Machine-learning estimates for materials that may not exist (not first-principles results).

an ML model of a dielectric-dependent hybrid with spin–orbit coupling predicts that an Ag0.5K0.5NbO3/LaGaO3 heterostructure grown on PrScO3(001) (remark: this method failed a lab check) has a valence band discontinuity ΔE_v (positive if higher in K0.5Ag0.5NbO3) of 0.4 eV.
ML-DFT (r2SCAN) gives Hf4CuSi4 on Ga2AsP(110) an interface energy of 0.7 J/m².